| Formula | Theory | Remark | Result |
|---|---|---|---|
| GdAlO$_{3}$ (001) (Pnma)/CaPtO$_{3}$ (001) (Cmcm) interface, lattice match 2 | ML-r2SCAN+rVV10 with HSE06 band edges | 4f levels left out | hole barrier from GdAlO$_{3}$ into CaPtO$_{3}$ -0.83 eV |
| ZrO$_{2}$ (001) (P4$_{2}$/nmc)/Na$_{2}$Se (110) (Fm$\bar{3}$m) interface, lattice match 3 | ML-r2SCAN+rVV10 with HSE06 band edges | - | hole barrier from ZrO$_{2}$ into Na$_{2}$Se -2.29 eV |
| SrCO$_{3}$ (100) (Pnma)/HfSe$_{3}$ (001) (P2$_{1}$/m) interface | ML-r2SCAN+rVV10 with HSE06 band edges | - | hole barrier from SrCO$_{3}$ into HfSe$_{3}$ -1.33 eV |
| BaTiO$_{3}$ (100) (P4mm)/SnSe (010) (Cmcm) interface | ML-r2SCAN+rVV10 with HSE06 band edges | - | hole barrier from BaTiO$_{3}$ into SnSe -2.80 eV |
| KLaO$_{2}$ (10$\bar{1}$4) (R$\bar{3}$m)/BiNbO$_{4}$ (010) (Pnna) interface, lattice match 2 | ML-r2SCAN+rVV10 with HSE06 band edges | - | hole barrier from KLaO$_{2}$ into BiNbO$_{4}$ 0.49 eV |
| SrWO$_{4}$ (101) (I4$_{1}$/a)/La$_{2}$O$_{3}$ (110) (Ia$\bar{3}$) interface | ML-r2SCAN+rVV10 with HSE06 band edges | - | hole barrier from SrWO$_{4}$ into La$_{2}$O$_{3}$ -1.24 eV |
| LaOBr (001) (P4/nmm)/InF$_{3}$ (01$\bar{1}$2) (R$\bar{3}$c) interface, lattice match 2 | ML-r2SCAN+rVV10 with HSE06 band edges | - | hole barrier from LaOBr into InF$_{3}$ 3.31 eV |
| RuAl$_{2}$ (111) (Fddd)/InBO$_{3}$ (10$\bar{1}$4) (R$\bar{3}$c) interface | ML-r2SCAN+rVV10 with HSE06 band edges | - | hole barrier from RuAl$_{2}$ into InBO$_{3}$ 4.37 eV |
| P4/nmm SmSF(001) on I-42d ZnGeAs2(100), fit 2 | ML-r2SCAN+rVV10 with HSE06 band edges | 4f levels left out | hole barrier from SmSF into ZnGeAs$_{2}$ -2.14 eV |
| Fm-3m SrCl2(111) on Fm-3m Cs2SnCl6(110) | ML-r2SCAN+rVV10 with HSE06 band edges | - | hole barrier from SrCl$_{2}$ into Cs$_{2}$SnCl$_{6}$ 0.41 eV |
| LiBr (110) (Fm$\bar{3}$m)/YNiSb (110) (F$\bar{4}$3m) interface | ML-r2SCAN+rVV10 with HSE06 band edges | - | hole barrier from LiBr into YNiSb -4.16 eV |
| CaMg$_{2}$N$_{2}$ (0001) (P$\bar{3}$m1)/KF (100) (Fm$\bar{3}$m) interface | ML-r2SCAN+rVV10 with HSE06 band edges | - | hole barrier from CaMg$_{2}$N$_{2}$ into KF 6.03 eV |
| MgSiN$_{2}$ (100) (Pna2$_{1}$)/Ga$_{2}$Te$_{5}$ (101) (I4/m) interface | ML-r2SCAN+rVV10 with HSE06 band edges | - | hole barrier from MgSiN$_{2}$ into Ga$_{2}$Te$_{5}$ -1.37 eV |
| LaScO$_{3}$ (100) (Pnma)/RbCaF$_{3}$ (110) (Pm$\bar{3}$m) interface, lattice match 3 | ML-r2SCAN+rVV10 with HSE06 band edges | - | hole barrier from LaScO$_{3}$ into RbCaF$_{3}$ 3.04 eV |
| AlN (10$\bar{1}$0) (P6$_{3}$mc)/La$_{2}$O$_{2}$S (01$\bar{1}$1) (P$\bar{3}$m1) interface | ML-r2SCAN+rVV10 with HSE06 band edges | - | hole barrier from AlN into La$_{2}$O$_{2}$S -0.13 eV |
| CaF$_{2}$ (111) (Fm$\bar{3}$m)/ThOSe (001) (P4/nmm) interface | ML-r2SCAN+rVV10 with HSE06 band edges | - | hole barrier from CaF$_{2}$ into ThOSe -4.18 eV |
| Fm-3m Cs2PbCl6(111) on F-43m AlAs(110) | ML-r2SCAN+rVV10 with HSE06 band edges | - | hole barrier from Cs$_{2}$PbCl$_{6}$ into AlAs -1.78 eV |
| Pbam Bi2Al4O9(010) on F-43m CdSe(100) | ML-r2SCAN+rVV10 with HSE06 band edges | - | hole barrier from Bi$_{2}$Al$_{4}$O$_{9}$ into CdSe -1.60 eV |
| Sc$_{2}$Si$_{2}$O$_{7}$ (010) (C2/m)/Zn$_{2}$SnO$_{4}$ (010) (Imma) [spinel (110)] interface | ML-r2SCAN+rVV10 with HSE06 band edges | - | hole barrier from Sc$_{2}$Si$_{2}$O$_{7}$ into Zn$_{2}$SnO$_{4}$ -1.06 eV |
| Cu$_{2}$SnS$_{3}$ (010) (Cc)/ZrO$_{2}$ (110) (Fm$\bar{3}$m) interface, lattice match 2 | ML-r2SCAN+rVV10 with HSE06 band edges | - | hole barrier from Cu$_{2}$SnS$_{3}$ into ZrO$_{2}$ 2.92 eV |
| XeIF$_{7}$ (001) (I4/m)/Ba$_{3}$W$_{2}$O$_{9}$ (11$\bar{2}$0) (R$\bar{3}$c) interface | ML-r2SCAN+rVV10 with HSE06 band edges | - | hole barrier from XeIF$_{7}$ into Ba$_{3}$W$_{2}$O$_{9}$ -3.33 eV |
| GeSe (100) (Pnma)/PrOI (001) (P4/nmm) interface | ML-r2SCAN+rVV10 with HSE06 band edges | 4f levels left out | hole barrier from GeSe into PrOI 2.00 eV |
| InGaAs$_{2}$ (100) (P$\bar{4}$m2) [zincblende (110)]/SiO$_{2}$ (10$\bar{1}$0) (P3$_{2}$21) interface | ML-r2SCAN+rVV10 with HSE06 band edges | - | hole barrier from InGaAs$_{2}$ into SiO$_{2}$ 3.64 eV |
| SmSI (0001) (R$\bar{3}$m)/Pb$_{2}$ZrTiO$_{6}$ (110) (I4mm) [perovskite (100)] interface | ML-r2SCAN+rVV10 with HSE06 band edges | 4f levels left out | hole barrier from SmSI into Pb$_{2}$ZrTiO$_{6}$ -1.11 eV |
| BeS (110) (F$\bar{4}$3m)/GaAs (111)B (F$\bar{4}$3m) interface, lattice match 2 | ML-r2SCAN+rVV10 with HSE06 band edges | - | hole barrier from BeS into GaAs -2.21 eV |
| PbZrO$_{3}$ (001) (Pbam)/HfZrO$_{4}$ (001) (P$\bar{1}$) [baddeleyite (001)] interface | ML-r2SCAN+rVV10 with HSE06 band edges | - | hole barrier from PbZrO$_{3}$ into HfZrO$_{4}$ 0.95 eV |
| BaZnF$_{4}$ (110) (Cmc2$_{1}$)/MgSc$_{2}$S$_{4}$ (100) (Fd$\bar{3}$m) interface | ML-r2SCAN+rVV10 with HSE06 band edges | - | hole barrier from BaZnF$_{4}$ into MgSc$_{2}$S$_{4}$ -2.95 eV |
| Pbam Ca2SnO4(010) on Pm-3m BaSnO3(110) | ML-r2SCAN+rVV10 with HSE06 band edges | - | hole barrier from Ca$_{2}$SnO$_{4}$ into BaSnO$_{3}$ 0.23 eV |
| P2/c Lu2WO6(100) on Pm-3m BaSnO3(100) | ML-r2SCAN+rVV10 with HSE06 band edges | - | hole barrier from Lu$_{2}$WO$_{6}$ into BaSnO$_{3}$ -0.68 eV |
| Mg$_{3}$Sb$_{2}$ (10$\bar{1}$1) (P$\bar{3}$m1)/MgS (100) (Fm$\bar{3}$m) interface | ML-r2SCAN+rVV10 with HSE06 band edges | - | hole barrier from Mg$_{3}$Sb$_{2}$ into MgS 2.48 eV |
| MgS (100) (Fm$\bar{3}$m)/Bi$_{2}$O$_{2}$Te (101) (I4/mmm) interface | ML-r2SCAN+rVV10 with HSE06 band edges | - | hole barrier from MgS into Bi$_{2}$O$_{2}$Te -1.17 eV |
| SrGd$_{2}$O$_{4}$ (100) (Pnma)/MoSe$_{2}$ (0001) (P6$_{3}$/mmc) interface | ML-r2SCAN+rVV10 with HSE06 band edges | 4f levels left out | hole barrier from SrGd$_{2}$O$_{4}$ into MoSe$_{2}$ 0.01 eV |